Within an ML model of a dielectric-dependent hybrid + spin-orbit coupling, the interface of BaxPb1−xTiO3 (x = 0.5) with NaTaO3 on K0.5Na0.5Ta0.25Nb0.75O3(001) (remark: this method failed a lab check) is found to have a valence-band offset (Ba0.5Pb0.5TiO3 minus NaTaO3) of 1.12 eV.

Within ML-DFT-HSE06, a sodium phosphide(10-11) slab (P63/mmc, No. 194) (from the bulk band edges) is found to have an ionization potential of 2.79 eV.

Within ML-DFT-r2SCAN, a Nb3ScO9(10-1) slab (P21/m, No. 11) is found to have an ionization potential of 7.20 eV.

Within ML-DFT-r2SCAN, the Zr–O antisite pair in ZrMg2O4 (P4322, No. 95) (charge: 0) is found to have a defect formation energy E_form of a closely spaced antisite pair of 9.56 eV.